Approximate values: calculated results with some random noise added.

The approximate r2SCAN with HSE06 band edges data give the p-type Schottky barrier height for the SiO2–Pd3Sr interface (remark: a learned potential made the glass; doubtful) as 5.95 eV.
The p-type Schottky barrier height obtained with approximate r2SCAN with HSE06 band edges for the Al2O3–crystalline IrRu interface, interfacial oxygen 7 nm⁻² (remark: a learned potential made the glass; doubtful) is about 2.38 eV.
The approximate r2SCAN+rVV10 with HSE06 band edges result for the p-type Schottky barrier height of WN(0001)/Lu2WO6(001) (remark: this method failed a lab check: a barrier's change between two metals on one substrate) is 3.18 eV.
Method: approximate r2SCAN with HSE06 band edges; property: p-type Schottky barrier height; structure: ScNi2Ga on Cd2SeTe(001) (remark: this method failed its lab check); value: about 1.69 eV.
What does approximate r2SCAN with HSE06 band edges give for the p-type Schottky barrier height of crystalline NbTiN2 on amorphous Al2O3 with 2 O/nm² between them (remark: a learned potential made the glass; doubtful)? about 3.28 eV.
Evaluating the p-type Schottky barrier height for the interface between Ti2Cu3 and c-BN(001) (remark: this method failed its lab check) with approximate r2SCAN with HSE06 band edges gives about 2.5 eV.
For a system consisting of the interface between MoAl5 and CdTe(001) (remark: this method failed its lab check), the approximate r2SCAN with HSE06 band edges p-type Schottky barrier height is about 0.8 eV.
Evaluating the p-type Schottky barrier height for the interface between MgAu and c-BN(001) (remark: this method failed its lab check) with approximate r2SCAN with HSE06 band edges gives about 2.8 eV.
Density functional theory with approximate r2SCAN with HSE06 band edges puts the p-type Schottky barrier height for the interface between Hf5Si3 and Si(001), with segregated Ga (remark: this method failed its lab check) at about 1.28 eV.
With the approximate r2SCAN with HSE06 band edges functional, the p-type Schottky barrier height for the SiO2–AlZn interface (remark: a learned potential made the glass; doubtful) works out to 6.20 eV.
[approximate r2SCAN+rVV10 with HSE06 band edges] The p-type Schottky barrier height for I4/mcm W5Si3(110) on F-43m GaSb(110) (remark: this method failed a lab check: a barrier's change between two metals on one substrate) is about -0.5 eV.
At the approximate r2SCAN with HSE06 band edges level, the p-type Schottky barrier height for Ta3B4 on β-Ga2O3(001) (remark: this method failed its lab check) is about 4.31 eV.
Question: For the interface between Hf2Si and AlN(000-1) (remark: this method failed its lab check), what is the p-type Schottky barrier height in approximate r2SCAN with HSE06 band edges? Answer: about 3.6 eV.
For a system consisting of amorphous Sm0.8Nb0.2O1.7 on GaN (remark: a learned potential made the glass; 4f levels left out), the approximate r2SCAN with hybrid band edges valence band offset (barrier for holes) is about 1.01 eV.
The value we adopt for the approximate r2SCAN with HSE06 band edges p-type Schottky barrier height of the interface between V2C and InGaP2(001) (remark: this method failed its lab check) is about 0.60 eV.
